Estimates, from a fitted model

Table. ML-estimated formation energy [eV/atom].
LuB5 (lutetium boride) | -0.47
Eu2S3 (europium sulfide) | -2.18
La4FeO7 (lanthanum iron oxide) | -3.36
I2O7 (C2/c) | -0.15
TlDyS2 (thallium dysprosium sulfide) | -1.66
VN0.2318P0.6953 | -0.90
intermetallic SmFeGa4 | -0.44
MnH2 | -0.12
intermetallic BaSnIrAu5 | -0.30
Li2BeCl4 (lithium beryllium chloride) | -1.96
K6 N4 Si1 Sr1 | -0.47
silver hydrogen fluoride (AgHF2) | -1.38
Cl10 Na1 Rb1 Re2 | -1.22
Cs3Rb20Te13 (cesium rubidium telluride) | -1.18
intermetallic CoPd2 (Fd-3m, no. 227) | -0.04
Tl0.005SIn0.995 | -0.69
Ce0.91La0.09O1.99 (cerium lanthanum oxide) | -3.79
H2Pd | -0.03
NbNiP (niobium nickel phosphide) | -0.88
strontium hexafluorogermanate (SrGeF6) | -3.33
Co0.85Rh0.15As2.92 | -0.28
LaBe2 | -0.01
Ag3Se2 | -0.11
Er3DyHBr3O4 | -3.10